Predictions of a model fitted to DFT for known or invented materials (not calculations):

crystal, space group, case, theory, remark, formation energy at the VBM for charge state +1 [eV]
C9H11NO5, P21, "Cl on O's site, in the growth that favours it most", ML-r²SCAN with HSE06 band edges, further charges may be stable, -0.19
SiP2, Pbam, "S on P's site, in the growth that favours it most", ML-r²SCAN+rVV10 with HSE06 band edges, further charges may be stable, -0.11
triclinic Hf3TiO8, No. 2, "interstitial H atom (H_i), Δμ at the growth limit of lowest defect ΔHf", ML-r²SCAN with HSE06 band edges, further charges may be stable, -2.04
Sr2GaGeP, P21/m, "Li on Sr's site, in the growth that favours it most", ML-r²SCAN+rVV10 with HSE06 band edges, further charges may be stable, 2.28
monoclinic InSbSe, No. 8, "Br on the Se site (Br_Se), Δμ at the growth limit of lowest defect ΔHf", ML-r²SCAN+rVV10 with HSE06 band edges, further charges may be stable, -0.10
cubic CdMg3S4, No. 215, "Mg interstitial (Mg_i), Δμ at the growth limit of lowest defect ΔHf", ML-r²SCAN with HSE06 band edges, further charges may be stable, 0.71
monoclinic calcium pyroniobate (Ca2Nb2O7), No. 12, "Ca on the Nb site (Ca_Nb), Δμ at the growth limit of lowest defect ΔHf", ML-r²SCAN with HSE06 band edges, further charges may be stable, 2.81
LiAsTeO6, P312, "F on O's site, in the growth that favours it most", ML-r²SCAN with HSE06 band edges, further charges may be stable, -1.72
rhombohedral Zn4Te3Se, No. 160, "Zn vacancy defect (Vac_Zn), Δμ at the growth limit of lowest defect ΔHf", ML-r²SCAN+rVV10 with HSE06 band edges, further charges may be stable, 2.39
orthorhombic Ba3NpBiBr2O12, No. 35, "Np on the Bi site (Np_Bi), Δμ at the growth limit of lowest defect ΔHf", ML-r²SCAN with HSE06 band edges, further charges may be stable, -0.76
cubic cadmium(II) sulfide (CdS), No. 216, "interstitial H atom (H_i), Δμ at the growth limit of lowest defect ΔHf", ML-r²SCAN with HSE06 band edges, further charges may be stable, 0.14
Sn2O3, R-3, "N on O's site, in the growth that favours it most", ML-r²SCAN+rVV10 with HSE06 band edges, further charges may be stable, 2.32
Gd3BiO6, R-3, "Bi on Gd's site, in the growth that favours it most", ML-r²SCAN with HSE06 band edges, further charges may be stable, -0.23
orthorhombic Sr2CaP2, No. 72, "La on the Ca site (La_Ca), Δμ at the growth limit of lowest defect ΔHf", ML-r²SCAN+rVV10 with HSE06 band edges, further charges may be stable, -0.61
monoclinic LiBeN, No. 14, "Mg on the N site (Mg_N), Δμ at the growth limit of lowest defect ΔHf", ML-r²SCAN with HSE06 band edges, further charges may be stable, 2.28
cubic CsBaP, No. 216, "P on the Cs site (P_Cs), Δμ at the growth limit of lowest defect ΔHf", ML-r²SCAN with HSE06 band edges, further charges may be stable, 1.30
hexagonal Al5C3N, No. 194, "B on the C site (B_C), Δμ at the growth limit of lowest defect ΔHf", ML-r²SCAN with HSE06 band edges, further charges may be stable, 0.98
monoclinic SrAgScSe3, No. 11, "Sc on the Sr site (Sc_Sr), Δμ at the growth limit of lowest defect ΔHf", ML-r²SCAN+rVV10 with HSE06 band edges, further charges may be stable, 0.95
BeZn3Te4, I-42m, "interstitial H, in the growth that favours it most", ML-r²SCAN+rVV10 with HSE06 band edges, further charges may be stable, 1.42
MgGeO3, Pbca, "interstitial H, in the growth that favours it most", ML-r²SCAN with HSE06 band edges, further charges may be stable, -2.15
CdZn3S4, P-43m, "interstitial H, in the growth that favours it most", ML-r²SCAN with HSE06 band edges, further charges may be stable, 0.22
cubic indium(III) arsenide (InAs), No. 216, "As on the In site (As_In), Δμ at the growth limit of lowest defect ΔHf", ML-r²SCAN+rVV10 with HSE06 band edges, further charges may be stable, 0.87
B2BiSb, I-42d, "Al on Bi's site, in the growth that favours it most", ML-r²SCAN+rVV10 with HSE06 band edges, further charges may be stable, 2.06
Ba2MgBiSb, Cmc21, "La on Ba's site, in the growth that favours it most", ML-r²SCAN+rVV10 with HSE06 band edges, further charges may be stable, -0.57